1. Ge25As16Se52S7 glass: ML-r2SCAN+D3 (remark: a learned potential made the glass) formation energy -0.12 eV/atom
2. amorphous Sb30Ge19S14Se37: ML-r2SCAN+D3 (remark: a learned potential made the glass) formation energy -0.12 eV/atom
3. amorphous Sb41Mg31N28 oxide: ML-DFT-r2SCAN (remark: a learned potential made the glass) formation energy -2.16 eV/atom
4. Ga29Ge6Se65 glass: ML-r2SCAN+D3 (remark: a learned potential made the glass) formation energy -0.45 eV/atom
5. 50.9Al2O3·27.4Y2O3·10.4La2O3·11.3SiO2 glass: ML-DFT-r2SCAN (remark: a learned potential made the glass) formation energy -3.39 eV/atom
6. Si0.7La0.23Y0.07O1.064N0.524 glass: ML-DFT-r2SCAN (remark: a learned potential made the glass) formation energy -2.51 eV/atom
7. amorphous Al77Si23 oxynitride with 34% N: ML-DFT-r2SCAN (remark: a learned potential made the glass) formation energy -2.37 eV/atom
8. 63.7La2O3·13.3Sc2O3·23SiO2 glass: ML-DFT-r2SCAN (remark: a learned potential made the glass) formation energy -3.47 eV/atom
9. Si30S70 glass: ML-r2SCAN+D3 (remark: a learned potential made the glass) formation energy -0.59 eV/atom
10. Ge14Si9Te77 glass: ML-r2SCAN+D3 (remark: a learned potential made the glass) formation energy 0.07 eV/atom
11. amorphous Si64Y36 oxynitride with 31% N: ML-DFT-r2SCAN (remark: a learned potential made the glass) formation energy -2.61 eV/atom
12. amorphous La45Si28Al27 oxide: ML-DFT-r2SCAN (remark: a learned potential made the glass) formation energy -3.39 eV/atom
13. Ga18Ge7Sb13S62 glass: ML-r2SCAN+D3 (remark: a learned potential made the glass) formation energy -0.44 eV/atom
14. 84.4SiO2·11.1Al2O3·4.4SrO glass: ML-DFT-r2SCAN (remark: a learned potential made the glass) formation energy -2.97 eV/atom
15. 63SiO2·30.1Al2O3·6.8Sc2O3 glass: ML-DFT-r2SCAN (remark: a learned potential made the glass) formation energy -3.06 eV/atom
16. 24.2Al2O3·48.4MgO·27.3SiO2 glass: ML-DFT-r2SCAN (remark: a learned potential made the glass) formation energy -2.99 eV/atom
17. amorphous Sb95Ta5 oxide: ML-DFT-r2SCAN (remark: a learned potential made the glass) formation energy -1.81 eV/atom
18. 65.2TiO2·26.1SiO2·8.7Ta2O5 glass: ML-DFT-r2SCAN (remark: a learned potential made the glass) formation energy -2.88 eV/atom
19. Ge29Se71 glass: ML-r2SCAN+D3 (remark: a learned potential made the glass) formation energy -0.15 eV/atom
20. amorphous Sc45Si28Al23La4 oxynitride with 18% N: ML-DFT-r2SCAN (remark: a learned potential made the glass) formation energy -2.97 eV/atom
21. Si6As22Sb20Te41Se11 glass: ML-r2SCAN+D3 (remark: a learned potential made the glass) formation energy 0.01 eV/atom
22. Si0.49Sr0.27Y0.24O1.171N0.293 glass: ML-DFT-r2SCAN (remark: a learned potential made the glass) formation energy -2.88 eV/atom
23. 58.9La2O3·21.5Y2O3·13.1SiO2·6.5Ta2O5 glass: ML-DFT-r2SCAN (remark: a learned potential made the glass) formation energy -3.47 eV/atom
24. amorphous Si66Sc23Y6Al5 oxide: ML-DFT-r2SCAN (remark: a learned potential made the glass) formation energy -3.13 eV/atom